Properties predicted by machine learning for materials that may not exist (not simulated directly)

With ML-r²SCAN+rVV10, we obtain for YCsPo2 in R-3m, rhombohedral a mh* of 0.46 m_0. With ML-r²SCAN, over all directions, we obtain for LiMgInTeO6 in R3 an effective mass of electrons of 0.39 m_0. Calculations on Er2Gd3I6Br9 in P-42m, tetragonal with ML-r²SCAN+rVV10 yield a B0 of 17.2 GPa. With an ML model of a learned potential, we obtain for a-Ge0.91Sc0.09O1.96 a mass density (ρ) of 3.21 g/cm3. Calculations on the (0001) facet of Ra3Ti2Ge in P63/mmc, hexagonal with ML-r²SCAN yield a r2SCAN-calculated hydrogen adsorption energy ΔE_H of -0.68 eV. With ML-r²SCAN+U, we obtain for Mg7HfB6O18 in R-3, rhombohedral a shear modulus of elasticity of 74 GPa. With ML-r²SCAN, we obtain for Li2GeSe3 in Fddd, orthorhombic a shear modulus of elasticity of 16.9 GPa. Calculations on Nb4Li11O16 in Cm, monoclinic with ML-r²SCAN yield an estimated band gap Eg of 0.51 eV. Calculations on BiSnSc4N in Cmcm, orthorhombic with ML-r²SCAN yield a formation energy per atom of -1.13 eV/atom. Calculations on Ag on Mg's site in SrMg3TiN4 in I41/a with ML-r²SCAN with HSE06 band edges (remark: further charges may be stable) yield an acceptor ionization energy (-1/0) of 1.23 eV. Calculations on Al3Nb5 in P4/mmm, tetragonal with ML-r²SCAN yield a formation energy per atom of -0.25 eV/atom. With ML-r²SCAN+rVV10 with HSE06 band edges, we obtain for the interface between Cu (001) and CaCO3 (10−14) a Schottky barrier height for electrons of 3.50 eV. Calculations on a-As0.58Ge0.33S0.09 with ML-HSE (remark: a learned potential made the glass) yield an estimated gap without tail states of 1.57 eV. Calculations on a-Se0.84Te0.12Ga0.04 with ML-r²SCAN+rVV10 (remark: a learned potential made the glass) yield a mass density (ρ) of 4.47 g/cm3. Calculations on ZrRaSb2O8 in P-3m1, trigonal with ML-r²SCAN yield a formation energy per atom of -2.31 eV/atom. With ML-r²SCAN, we obtain for the (210) facet of YSiP2F in Pca21, orthorhombic an E_surf of 0.69 J m⁻². With an ML model of a dielectric-dependent hybrid + SOC, we obtain for the CaSnO3/YLu0.5Sc0.5O3 heterojunction, coherently strained to (001)-oriented SrTiO3 (remark: this method failed a lab check) a ΔEv (CaSnO3 relative to YSc0.5Lu0.5O3) of -1.28 eV. With ML-r²SCAN, we obtain for NbNiAg2S4 in P-42m, tetragonal a B0 of 28.1 GPa. With ML-r²SCAN, we obtain for the crystalline MoAlC2–a-ZrO2 interface, with 2 O/nm² at the interface (remark: a learned potential made the glass; this method failed a lab check) an effective work function (EWF) of 3.80 eV. With ML-r²SCAN+U, we obtain for Ga4SrO7 in P63/m, hexagonal a B0 of 151 GPa. With ML-r²SCAN, we obtain for the crystalline Ti3AlC4–a-HfO2 interface, with 2 O/nm² at the interface (remark: a learned potential made the glass) an unrelaxed work of separation of 3.90 J m⁻². With ML-r²SCAN+rVV10 with HSE06 band edges, we obtain for Te on Sb's site in BiSbTe3 in P2/m (in the growth that favours it most) (remark: further charges may be stable) a formation energy ΔEf with the Fermi level at the center of the bandgap of 0.67 eV. With an ML model of a learned potential, we obtain for amorphous silicon titanium oxynitride (Ti/(Si+Ti) = 0.16, N/(N+O) = 0.28) a mass density (ρ) of 2.65 g/cm3. With ML-r²SCAN+rVV10 with HSE06 band edges, we obtain for the interface between RuAl (110) and NaTaO3 (010) a Schottky barrier height for electrons of 0.36 eV.